Machine-learning estimates, not calculations

With estimated r2SCAN+rVV10, we obtain for I4/mmm TiGa3(001) on R-3m RbHoSe2(10-14) (remark: this method failed a lab check: work of separation) an ideal work of separation of 0.87 J/m². With estimated r2SCAN+rVV10, we obtain for trigonal Ac2O3(0001) covered by orthorhombic Pt2Ge3(100) (remark: this method failed a lab check: work of separation) an ideal work of separation of 1.22 J/m². With estimated r2SCAN+rVV10, we obtain for P-3m1 Ta2C(01-11) on P6/mmm AlB2(10-12) an ideal work of separation of 3.34 J/m². With estimated r2SCAN+rVV10, we obtain for hexagonal MnSb(10-10) covered by monoclinic Nb6C5(110) an ideal work of separation of 2.32 J/m². With estimated r2SCAN+rVV10, we obtain for Pnma Ni2Ge(100) on P63/m Nb3S4(10-10) an ideal work of separation of 1.85 J/m². Calculations on CuZn(110) on a tetragonal zirconia-type ZrO2(001) substrate with estimated r2SCAN+rVV10 (remark: this method failed a lab check: a work of adhesion's change between two substrates) yield an ideal work of separation of 0.67 J/m². With estimated r2SCAN+rVV10, we obtain for Zn(0001) on a MoO2(−101) substrate (remark: this method has passed no lab check, and failed one on pairs that react) an ideal work of separation of 0.77 J/m². Calculations on cubic GaSb(110) covered by cubic MgS(100) with estimated r2SCAN+rVV10 yield an ideal work of separation of 0.24 J/m². Calculations on trigonal MgAl2C2(0001) covered by tetragonal CuAl2(101) with estimated r2SCAN+rVV10 (remark: this method failed a lab check: work of separation) yield an ideal work of separation of 1.55 J/m². Calculations on Pm-3n V3Si(110) on Fm-3m PbTe(110) with estimated r2SCAN+rVV10 (remark: this method failed a lab check: work of separation) yield an ideal work of separation of 1.93 J/m². Calculations on I4/mcm Ta2B(001) on Pm-3m TiIr3(100) with estimated r2SCAN+rVV10 yield an ideal work of separation of 6.14 J/m². Calculations on P63/mmc Ti3Al(0001) on F-43m GaAs(110) with estimated r2SCAN+rVV10 (remark: this method failed a lab check: work of separation) yield an ideal work of separation of 2.41 J/m².